Note: every value here is a machine-learned estimate of the named method's result; none was calculated or measured. Some random noise has been added.

If estimated r2SCAN+rVV10 is used for an overlayer of La (111) on Hf-terminated HfB$_{2}$ (0001) (aluminium diboride structure) with Cl at a coverage of 1.33 ML at the buried interface (remark: this method has passed no lab check, and failed one on pairs that react), the resulting work of separation after relaxation is about 1.0 J m-2.
Applied to a substitutional arsenic impurity at the oxygen site adjacent to a substitutional barium impurity at the tin site in rutile SnO2, estimated HSE06 hybrid DFT gives the binding energy (positive if they attract) (between neutral defects) as 2.6 eV.
Going by estimated r2SCAN meta-GGA, the interface segregation energy (referenced to the dopant inside the semiconductor, negative if the best interface site attracts it) for an extra Ta atom between lattice sites at the interface of GdSi$_{2}$ on Ge (111) (remark: an idealized interface) should be -4.05 eV.
Evaluating the binding energy Eb (positive = bound) for neutral pair from neutral constituents for S_O-Ti_Si in Si₂N₂O (Cmc2₁, no. 36) with estimated HSE06 hybrid DFT gives about 0.9 eV.
